A machine-learned model estimated all of the following values to approximate the stated functional; they are not calculations or measurements. Some random noise has been added.

With the surrogate r2SCAN functional, the interface segregation energy (referenced to the dopant inside the semiconductor, negative if the best interface site attracts it) for a substitutional As atom where Cr (bcc) meets SiGe(110) (remark: an idealized interface) works out to -0.66 eV.
For the work of adhesion (energy per area to part the interface into relaxed surfaces, leaving the impurity where the energy is lower) of an interface holding 2/3 ML of C between Au(001) and rock salt-type VN(110) (remark: not checked against measurements), surrogate r2SCAN yields 1.2 J/m2.
Surrogate HSE06 puts the pair binding strength (energy by which the neutral pair lies below its separate neutral constituents) for the first-neighbour pair formed by a vacancy left by a missing O atom and S on the O sublattice in cuprite Cu2O at about 0.5 eV.
The surrogate HSE06 number for the association energy (energy released on pairing, with all species neutral) of an interstitial Mo atom in the first coordination shell of Mo at an interstitial site in bulk 2H-WS2 is 2.1 eV.
The table lists the surrogate r2SCAN relaxed separation work (lower of the values for leaving the impurity on the film or on the substrate) for the Ag(001)/delafossite-type PtCoO2(01-12) junction incorporating C at 0.60 monolayer coverage (remark: not checked against measurements) as about 0.4 J/m².
